orthorhombic Ba2Na7Co7Pd31 (Immm) by ML-r²SCAN → maximum plasma frequency 3.46 eV
orthorhombic Lu2Nb8MoAsN4 (Pmmm) by ML-r²SCAN → maximum plasma frequency 3.65 eV
tetragonal AlAgSe (P4/nmm) by ML-r²SCAN → maximum plasma frequency 2.84 eV
Sr2Y13Zn10Pd3 (P-1) by ML-r²SCAN → maximum plasma frequency 2.48 eV
tetragonal SrTaSn (P4/nmm) by ML-r²SCAN → maximum plasma frequency 3.62 eV
monoclinic LaInAu2 (C2/c) by ML-r²SCAN → maximum plasma frequency 4.24 eV
orthorhombic Zr9Ga9Ag2Rh15Au4 (Amm2) by ML-r²SCAN → maximum plasma frequency 3.70 eV
orthorhombic Ba2CaLa8Tb4Zn15 (Cmm2) by ML-r²SCAN → maximum plasma frequency 2.93 eV
tetragonal HfCrPt6 (P4/mmm) by ML-r²SCAN → maximum plasma frequency 4.14 eV
Rh2PtAl3 (P4/mmm) by ML-r²SCAN → maximum plasma frequency 5.68 eV
orthorhombic ZnAgGa6 (Cmmm) by ML-r²SCAN → maximum plasma frequency 9.49 eV
Nd4Rh2Ga5 (P2/m) by ML-r²SCAN → maximum plasma frequency 4.19 eV